Machine-learning estimates for possibly hypothetical materials

We ran ML-r²SCAN with HSE06 band edges on Pd3Sn on AlGaN2(0001) (remark: this method failed a lab check) and found that its Ec − EF at the interface is 1.90 eV.
We ran ML-r²SCAN with HSE06 band edges on La3In on AlGaN2(10-10) (remark: this method failed a lab check) and found that its Ec − EF at the interface is 1.79 eV.
When AuZn on AlN(0001) is calculated with ML-r²SCAN with HSE06 band edges (remark: this method failed a lab check), the Ec − EF at the interface is 2.38 eV.
We ran ML-r²SCAN with HSE06 band edges on Ti3AlC2 on Si(111) (remark: this method failed a lab check) and found that its Ec − EF at the interface is 0.35 eV.
When Ni2B on AlSb(001) is calculated with ML-r²SCAN with HSE06 band edges (remark: this method failed a lab check), the Ec − EF at the interface is 1.00 eV.
We ran ML-r²SCAN with HSE06 band edges on TiZn2 on InAs(001) (remark: this method failed a lab check) and found that its Ec − EF at the interface is -0.46 eV.
We ran ML-r²SCAN with HSE06 band edges on Hf3Si2 on BAs(001) (remark: this method failed a lab check) and found that its Ec − EF at the interface is 1.10 eV.
When Zr5Te4 on GaAs(001) is calculated with ML-r²SCAN with HSE06 band edges (remark: this method failed a lab check), the Ec − EF at the interface is 0.59 eV.
We ran ML-r²SCAN with HSE06 band edges on Ta3B4 on Ga2AsP(110) (remark: this method failed a lab check) and found that its Ec − EF at the interface is 0.92 eV.
When MgLa on ZnS(001) is calculated with ML-r²SCAN with HSE06 band edges (remark: this method failed a lab check), the Ec − EF at the interface is 0.75 eV.
We ran ML-r²SCAN with HSE06 band edges on CuGa2 on 6H-SiC(000-1) (remark: this method failed a lab check) and found that its Ec − EF at the interface is 1.99 eV.
We ran ML-r²SCAN with HSE06 band edges on TiH2 on Ge(111) (remark: this method failed a lab check) and found that its Ec − EF at the interface is 0.53 eV.
When Be4B on diamond(111) is calculated with ML-r²SCAN with HSE06 band edges (remark: this method failed a lab check), the Ec − EF at the interface is 4.52 eV.
We ran ML-r²SCAN with HSE06 band edges on Sc2Pt on GaN(000-1) (remark: this method failed a lab check) and found that its Ec − EF at the interface is 0.52 eV.
We ran ML-r²SCAN with HSE06 band edges on MoSi2 on diamond(111) (remark: this method failed a lab check) and found that its Ec − EF at the interface is 4.40 eV.
When PdSb2 on Si(001) is calculated with ML-r²SCAN with HSE06 band edges (remark: this method failed a lab check), the Ec − EF at the interface is 0.66 eV.